# A fitted model's guesses (not first-principles results)

Task: estimate the ML-DFT-HSE06 result for Hg on the Ag site (HgAg) in AgHgInSe₃ [Cm] (remark: further charges may be stable).
Answer: E(+/0) - E_VBM 0.3 eV

Task: estimate the ML-DFT-HSE06 result for a Br dopant on an O site (BrO) in Hf₂ON₂ [P1] (remark: further charges may be stable).
Answer: E(+/0) - E_VBM 3.1 eV

Q: What does ML-r2SCAN with HSE06 band edges give for N on Si's site in BeZnSi2P4 [I-4] (remark: further charges may be stable)?
A: The E(+/0) - E_VBM is 1.0 eV.

Task: estimate the ML-r2SCAN with HSE06 band edges result for a missing O atom (VO) in La₁₅Y₅Te₁₆N₄O₈ [Cc] (remark: further charges may be stable).
Answer: E(+/0) - E_VBM 1.7 eV

Task: estimate the ML-DFT-HSE06 result for a native F interstitial (Fᵢ) in BaY₂F₈ [P4/mmm] (remark: further charges may be stable).
Answer: E(+/0) - E_VBM 0.6 eV

Task: estimate the ML-r2SCAN with HSE06 band edges result for an O dopant on a N site (ON) in MgIn₂GeN₄ [I4̄2m] (remark: further charges may be stable).
Answer: E(+/0) - E_VBM 2.0 eV

Task: estimate the ML-DFT-HSE06 result for a Cl dopant on a S site (ClS) in Pt₂SnS₆ [C2/m] (remark: further charges may be stable).
Answer: E(+/0) - E_VBM 1.3 eV

Q: What does ML-r2SCAN with HSE06 band edges give for a Sm-on-Ag substitution in EuSrAg2Te2F2 [P4mm] (remark: further charges may be stable; 4f levels left out)?
A: The E(+/0) - E_VBM is 1.5 eV.

Q: What does ML-DD-RSH-CAM give for a Pm dopant on a La site (PmLa) in LaCuHf₂N₄ [Cmcm] (remark: further charges may be stable; 4f levels left out)?
A: The E(+/0) - E_VBM is 0.0 eV.

Task: estimate the ML-DD-RSH-CAM result for P on S's site in MgS [F-43m] (remark: further charges may be stable).
Answer: E(+/0) - E_VBM 1.9 eV

Task: estimate the ML-DFT-HSE06 result for a native O interstitial (Oᵢ) in KAlO₂ [R3̄m] (remark: further charges may be stable).
Answer: E(+/0) - E_VBM 0.8 eV

Q: What does ML-r2SCAN with HSE06 band edges give for a F dopant on an O site (FO) in Nb₂O₃(SeO₄)₂ [C2/c] (remark: further charges may be stable)?
A: The E(+/0) - E_VBM is 3.5 eV.

Task: estimate the ML-DFT-HSE06 result for Zr on Y's site in YScO3 [P63cm] (remark: further charges may be stable).
Answer: E(+/0) - E_VBM 4.4 eV

Q: What does ML-r2SCAN with HSE06 band edges give for interstitial H in LaCuTe2 [P42/m] (remark: further charges may be stable)?
A: The E(+/0) - E_VBM is 0.5 eV.

Task: estimate the ML-r2SCAN+rVV10 with HSE06 band edges result for a native Mn interstitial (Mnᵢ) in CuMnInTe₃ [Cm] (remark: further charges may be stable).
Answer: E(+/0) - E_VBM 1.1 eV

Q: What does ML-r2SCAN with HSE06 band edges give for a native Ta interstitial (Taᵢ) in TlTaS₃ [Pnma] (remark: further charges may be stable)?
A: The E(+/0) - E_VBM is 1.1 eV.